Estimates for ideal, clean interfaces

## Al(001) bonded to V-terminated SrVO3(001)
estimated r2SCAN+rVV10 results
remark: this method has passed no lab check, and failed one on pairs that react
work of separation: 1.6 J/m²

## LaMg(110) [Pm-3m]/Zr5Al3C(10-10) [P63/mcm] interface
estimated r2SCAN+rVV10 results
work of separation: 2.3 J/m²

## AlB2(0001) [P6/mmm]/LaZn5(0001) [P6/mmm] interface
estimated r2SCAN+rVV10 results
work of separation: 2.7 J/m²

## Fm-3m Ir(111) on Cmcm YGe(010)
estimated r2SCAN+rVV10 results
work of separation: 3.9 J/m²

## Hf2S(10-12) [P63/mmc]/V(100) [Im-3m] interface
estimated r2SCAN+rVV10 results
work of separation: 3.6 J/m²

## BaAg5(10-10) [P6/mmm]/Li3P(0001) [P63/mmc] interface
estimated r2SCAN+rVV10 results
remark: this method failed a lab check: work of separation
work of separation: 0.9 J/m²

## P-6m2 WN(10-10) on P42/mnm TiO2(100)
estimated r2SCAN+rVV10 results
remark: this method failed a lab check: work of separation
work of separation: 0.9 J/m²

## Cu3Au(111) bonded to layered boron nitride-type BN(0001)
estimated r2SCAN+rVV10 results
remark: this method failed its lab check
work of separation: 0.5 J/m²

## GaN(110) [F-43m]/CdZnTe2(100) [P-4m2] [zincblende (110)] interface
estimated r2SCAN+rVV10 results
work of separation: 1 J/m²

## MgSe2(110) [Pa-3]/RbNdS2(10-14) [R-3m] interface
estimated r2SCAN+rVV10 results
work of separation: 0.6 J/m²

## HfGe2(010) [Cmcm]/HfS2(0001) [P-3m1] interface
estimated r2SCAN+rVV10 results
remark: this method failed a lab check: work of separation
work of separation: 1 J/m²

## Ir(001) bonded to MoSi2(001)
estimated r2SCAN+rVV10 results
remark: this method has passed no lab check, and failed one on pairs that react
work of separation: 5.4 J/m²

## W2B(211) [I4/mcm]/Mo2B(211) [I4/mcm] interface
estimated r2SCAN+rVV10 results
work of separation: 6 J/m²

## ScGe(001) [Cmcm]/PtIn2(110) [Fm-3m] interface
estimated r2SCAN+rVV10 results
work of separation: 1.8 J/m²

## Pr2O2Te(103) [I4/mmm]/RbTbS2(10-14) [R-3m] interface
estimated r2SCAN+rVV10 results
work of separation: 1 J/m²

## Fd-3m ScNi2(111) on P42/mnm MoO2(101)
estimated r2SCAN+rVV10 results
work of separation: 3.6 J/m²

## ThOTe(001) [P4/nmm]/V2Se9(110) [C2/c] interface
estimated r2SCAN+rVV10 results
work of separation: 0.2 J/m²

## V(100) [Im-3m]/Ga(100) [Cmce] interface
estimated r2SCAN+rVV10 results
work of separation: 3.7 J/m²

## Sc2Se3(001) [Fddd]/Ca3GeO(121) [Imma] interface
estimated r2SCAN+rVV10 results
work of separation: 1 J/m²

## LaSb(100) [Fm-3m]/Ti3AlC2(0001) [P63/mmc] interface
estimated r2SCAN+rVV10 results
work of separation: 2.3 J/m²

## MnPd(001) [P4/mmm]/CuInSe2(101) [I-42d] interface
estimated r2SCAN+rVV10 results
remark: this method failed a lab check: work of separation
work of separation: 2 J/m²

## RuB2(001) [Pmmn]/Hf3Ge2(100) [P4/mbm] interface
estimated r2SCAN+rVV10 results
work of separation: 4.1 J/m²

## Pnma MoGe2(001) on P63/mmc Zr(10-10)
estimated r2SCAN+rVV10 results
work of separation: 4 J/m²

## YAg(100) [Pm-3m]/SrZrO3(100) [Pm-3m] interface
estimated r2SCAN+rVV10 results
remark: this method failed a lab check: work of separation
work of separation: 2.1 J/m²

## HoS(100) [Fm-3m]/Ti5Si3(10-10) [P63/mcm] interface
estimated r2SCAN+rVV10 results
work of separation: 2.3 J/m²

## ThN(100) [Fm-3m]/Au(100) [Fm-3m] interface
estimated r2SCAN+rVV10 results
work of separation: 2.6 J/m²

## ScPd3(100) [Pm-3m]/ZnGa2Se4(100) [I-4] interface
estimated r2SCAN+rVV10 results
remark: this method failed a lab check: work of separation
work of separation: 1.7 J/m²

## HfH2(101) [I4/mmm]/Ba3As2O8(0001) [R-3m] interface
estimated r2SCAN+rVV10 results
remark: this method failed a lab check: work of separation
work of separation: 0.3 J/m²

## V3B4(110) [Immm]/Co2Al9(001) [P21/c] interface
estimated r2SCAN+rVV10 results
work of separation: 3.7 J/m²

## Pd3B(110) [Pnma]/LaP(100) [Fm-3m] interface
estimated r2SCAN+rVV10 results
remark: this method failed a lab check: work of separation
work of separation: 2.1 J/m²

## Im-3m Cr(100) on Fd-3m Si(111)
estimated r2SCAN+rVV10 results
remark: this method failed a lab check: work of separation
work of separation: 3.1 J/m²

## CaWO4(101) [I41/a]/KCuO2(110) [Cmcm] interface
estimated r2SCAN+rVV10 results
work of separation: 0.9 J/m²